Estimates for ideal, clean interfaces

strontium(001)/nickel disilicide (111) (fluorite type) | ML-r2SCAN+rVV10 (remark: this method has passed no lab check, and failed one on pairs that react) | work of separation: 1.85 J/m²